These calculated values have been blurred a little, so none is exact

formula & symmetry & system & functional & remark & result \\
\hline
theta-alumina & - & $\mathrm{Ga_{Al}}$-$\mathrm{V_{O}}$ & approximate DFT-HSE06 & Ga_Al–v_O(+2) has rearranged away from the named sites & E$_b$ (isolated defects minus complex) for Fermi level at the valence band maximum 0.25 eV \\
TaN & P-6m2 & Cr migration by the vacancy mechanism, WC-type, on Ta's site, paired with a vacancy of Ta & approximate DFT-r2SCAN & - & migration barrier in the (0 0 1) plane 2.86 eV \\